Surrogate-model predictions

1. Pm-3n Mo3Ga(100) on P-3m1 SnSe2(0001): ML-predicted r²SCAN+rVV10 (remark: this method failed a lab check: work of separation) work of separation 3.05 J/m²
2. film of trigonal La₂O₃(0001) on rhombohedral InSe(0001): ML-predicted r²SCAN+rVV10 work of separation 0.42 J/m²
3. Pm-3m LaSn3(111) on Fd-3m C(111): ML-predicted r²SCAN+rVV10 (remark: this method failed a lab check: work of separation) work of separation 3.65 J/m²
4. Pt(111)/Cu₂O(111) interface: ML-predicted r²SCAN+rVV10 (remark: this method failed a lab check: a work of adhesion's change between two substrates) work of separation 2.32 J/m²
5. film of TiAl₃(112) on NaAlF₄(010): ML-predicted r²SCAN+rVV10 (remark: this method failed a lab check: work of separation) work of separation 0.25 J/m²
6. Fdd2 Y3Ge5(001) on P63/mmc Al5C3N(0001): ML-predicted r²SCAN+rVV10 (remark: this method failed a lab check: work of separation) work of separation 0.92 J/m²
7. film of Mo(110) on CuGaSe₂(101): ML-predicted r²SCAN+rVV10 (remark: this method failed a lab check: work of separation) work of separation 2.41 J/m²
8. AgMg(110)/B-terminated MoB₂(0001) interface: ML-predicted r²SCAN+rVV10 (remark: this method has passed no lab check, and failed one on pairs that react) work of separation 2.53 J/m²
9. film of Ni₃C(01-12) on BaAg₅(0001): ML-predicted r²SCAN+rVV10 work of separation 2.59 J/m²
10. film of α-W(110) on NaBr(100): ML-predicted r²SCAN+rVV10 (remark: this method failed a lab check: work of separation) work of separation 0.38 J/m²
11. I4/mmm WSi2(001) on I4/mcm Zr2Si(101): ML-predicted r²SCAN+rVV10 work of separation 3.95 J/m²
12. film of IrGe₄(0001) on tetragonal HfO₂(101): ML-predicted r²SCAN+rVV10 (remark: this method failed a lab check: work of separation) work of separation 1.14 J/m²
13. film of Zn(0001) on Nd₂O₃(0001): ML-predicted r²SCAN+rVV10 (remark: this method failed a lab check: work of separation) work of separation 0.67 J/m²
14. film of TaIrTe₄(001) on YGe(010): ML-predicted r²SCAN+rVV10 work of separation 1.15 J/m²
15. film of TaN(10-10) (P-62m) on PtSb(10-10): ML-predicted r²SCAN+rVV10 work of separation 2.17 J/m²
16. NiAl(110)/corundum-structured Al₂O₃(01−12) interface: ML-predicted r²SCAN+rVV10 (remark: this method failed a lab check: a work of adhesion's change between two substrates) work of separation 1.19 J/m²
17. film of Nb₃Pt(110) on Ir₃Si(110): ML-predicted r²SCAN+rVV10 work of separation 6.15 J/m²
18. film of Ho(0001) on RbHoS₂(11-20): ML-predicted r²SCAN+rVV10 (remark: this method failed a lab check: work of separation) work of separation 1.35 J/m²
19. Nb(110)/WO₂(100) interface: ML-predicted r²SCAN+rVV10 (remark: this method has passed no lab check, and failed one on pairs that react) work of separation 3.01 J/m²
20. film of ScNi₂(100) on Ta₂Si(101): ML-predicted r²SCAN+rVV10 work of separation 4.07 J/m²
21. film of MgF₂(101) on Sr₂ZnN₂(001): ML-predicted r²SCAN+rVV10 work of separation 0.47 J/m²
22. film of Lu(10-10) on ZnGeN₂(010): ML-predicted r²SCAN+rVV10 (remark: this method failed a lab check: work of separation) work of separation 3.54 J/m²
23. film of Sc₄C₃(110) on SiO₂(100) (P4₁2₁2): ML-predicted r²SCAN+rVV10 work of separation 3.28 J/m²
24. film of TiSi₂(010) (Cmcm) on AlB2-type YSi₂(10-10): ML-predicted r²SCAN+rVV10 work of separation 2.49 J/m²
25. P4/mmm K2PtCl4(001) on Fm-3m BaTe(100): ML-predicted r²SCAN+rVV10 work of separation 0.16 J/m²
26. film of ThGe(100) on PtCoO₂(0001): ML-predicted r²SCAN+rVV10 work of separation 5.05 J/m²
27. film of CaPtO₃(010) on cubic CdSe(110): ML-predicted r²SCAN+rVV10 work of separation 1.35 J/m²
28. film of In(110) on Ti₃B₄(001): ML-predicted r²SCAN+rVV10 work of separation 2.12 J/m²
29. Sr(001)/B-terminated HfB₂(0001) interface: ML-predicted r²SCAN+rVV10 (remark: this method has passed no lab check, and failed one on pairs that react) work of separation 2.97 J/m²
30. film of BiI₃(0001) on YCuS₂(100): ML-predicted r²SCAN+rVV10 work of separation 0.28 J/m²
31. film of AuZn(110) on MoO₃(100): ML-predicted r²SCAN+rVV10 (remark: this method failed a lab check: work of separation) work of separation 0.75 J/m²
32. I4/mcm Mo2B(001) on Fm-3m KI(100): ML-predicted r²SCAN+rVV10 (remark: this method failed a lab check: work of separation) work of separation 0.53 J/m²